Surrogate-model predictions for possibly hypothetical materials:

Formula & Symmetry & Method & m_e* [m_e] \\
\hline
orthorhombic Er₁₅O₁₄S₁₄ & Fmmm & ML-r2SCAN+U & 1.10 \\
rhombohedral C₁₈H₄₈Ga₅ & R3 & ML-r2SCAN+rVV10 & 0.88 \\
hexagonal B₄CN₃Rb & P6̄m2 & ML-r2SCAN+rVV10 & 0.51 \\
cubic Al₃IK₄O₁₂Si₃ & P4̄3n & ML-r2SCAN & 0.46 \\